These notes report only estimates from a machine-learned model of what the named methods would give, not calculations or measurements. Some random noise has been added.

The predicted segregation energy (energy change on moving the dopant from inside the semiconductor to its most stable interface site) for B on the Si sublattice at the interface of Si(110) with an overlayer of PdGa (relaxed from COD 8103055) (remark: an idealized interface), using surrogate r2SCAN, is -1.0 eV.
We consider a film of Co(0001) on rock salt-type TiN(110) with 4.8 atoms of P per square nanometre at the interface (remark: not checked against measurements), for which the surrogate r2SCAN work of adhesion (energy per area to part the interface into relaxed surfaces, leaving the impurity where the energy is lower) is 2.90 J/m2.
For reference, the surrogate HSE06 pair binding strength (energy by which the neutral pair lies below its separate neutral constituents) for one As atom in place of a host O atom and Pd at a site normally held by Al in adjacent positions in the θ-Al2O3 lattice is 1.6 eV.
The surrogate r2SCAN+rVV10 relaxed separation work for Tl(0001) deposited over 8.1 atoms/nm² of O on Ti-ended 211 MAX-type Ti2AlN(0001) (remark: this method has passed no lab check, and failed one on pairs that react) is about 0.9 J/m2.
With the surrogate r2SCAN functional, the interface segregation energy for the B-on-Si substitution sitting between the YB12 film and the Si(110) surface (remark: an idealized interface) works out to about -0.04 eV.
The table lists the surrogate r2SCAN solute segregation energy (energy with the dopant at its preferred interface site less that with it in the semiconductor) for interstitial Ag at the interface of V3Ge on Si(110) (remark: an idealized interface) as about -2.0 eV.
For the Ga(010)/bixbyite-type Y2O3(110) junction incorporating 11.4 atoms of H per square nanometre (remark: this method failed a lab check: a work of adhesion's change between two substrates), the surrogate r2SCAN+rVV10 relaxed separation energy per unit area is 1.2 J/m2.
The entry for interstitial Li sitting between the Pt2Ge film and the Ge(001) surface (remark: an idealized interface) records the surrogate r2SCAN best-site segregation energy (interface minus semiconductor interior) as about -0.9 eV.
Surrogate r2SCAN segregation energy (negative when the best interface site is more stable than a site inside the semiconductor) for Zn substituting for Si at the SiGe(001) face beneath a layer of ZrC (remark: an idealized interface): about -1.08 eV.
The predicted work of separation for a film of K(110) on MoC(10-11) (tungsten carbide structure) with Mg at a coverage of 2.17 ML at the interface (remark: this method has passed no lab check, and failed one on pairs that react), using surrogate r2SCAN+rVV10, is 0.8 J/m2.
This section concerns substitutional Mg at the plane of contact between Nb5Si3 and SiGe(001) (remark: an idealized interface), whose dopant segregation energy (positive if the dopant prefers the semiconductor interior to every interface site) in surrogate r2SCAN is -1.9 eV.
Note on a vacant site bordered by one Te and two Be in substitutional positions in Si (Fd-3m) (remark: all defects neutral): total cluster binding energy with surrogate HSE06 is 6.0 eV.
At the surrogate HSE06 level, the pair stabilization energy (energy saved by combining two neutral defects into a neutral complex) for a defect pair in MgO with F at an interstitial site next to an interstitial Ag atom is about 5.7 eV.
Here the pair binding energy (neutral charge states, negative if unbound) for Pd at an interstitial site with the Ga_Mo substitutional defect as its nearest neighbour in bulk 2H-MoS2 is given by surrogate HSE06 as 1.6 eV.
As for S on the Si sublattice sitting between the VN film and the Si(110) surface (remark: an idealized interface), the segregation energy (minimum dopant energy over interface sites minus its energy within the semiconductor) with surrogate r2SCAN comes out at -2.2 eV.
